Estimates for ideal, clean interfaces

compound, method, remark, work of separation [J/m²]
Pd(100) grown on Zr3Te(100), ML-predicted r2SCAN+rVV10, -, 4.15
I4/mmm ZrAl3(001) on Pnnm OsP2(101), ML-predicted r2SCAN+rVV10, this method failed a lab check: work of separation, 3.49